Calculated results with some random noise added

Ge on Si's site next to Ge on Si's site in diamond cubic Si [Fd-3m] was studied in approximate HSE06, where its binding energy of the complex for Ge_Si^0 + Ge_Si^0 -> (Ge_Si–Ge_Si)^0 (positive = bound) equals -0.04 eV.